Calculated results with some random noise added

Compound  Space group  System  Theory  Result
CuAu-I ordered InGaAs2  P-4m2  complex of Be on the Ga site and Si at an In site, an ordered alloy  approximate HSE06  binding energy, neutral complex from neutral partners 1.48 eV
3C-SiC  -  1NN complex of the B_C substitutional defect with B substituting for Si  approximate HSE06  complex binding energy, B_C(+1) + B_Si(0) → B_C–B_Si(+1) 1 eV